Estimated by a model fitted to DFT

crystal & theory & remark & work of separation per unit area [J/m^2] \\
\hline
bcc Cs(100) on a rhombohedral NaInS₂(10-14) substrate & ML-predicted r2SCAN+rVV10 & this method failed a lab check: work of separation & 0.63 \\
Fm-3m NaF(100) on P3121 Te(10-10) & ML-predicted r2SCAN+rVV10 & - & 0.22 \\
tetragonal MoSi₂(101) on a tetragonal Co₂B(101) substrate & ML-predicted r2SCAN+rVV10 & - & 4.05 \\
TiO₂(110) (P4₂/mnm) on a rhombohedral NaRhO₂(10-14) substrate & ML-predicted r2SCAN+rVV10 & - & 0.87 \\